Estimated by a model fitted to DFT

Crystal	Theory	Remark	Work of separation [J m⁻²]
P4/nmm Ta2Se(001) on Pnnm FeP2(101)	surrogate r2SCAN+rVV10	this method failed a lab check: work of separation	0.6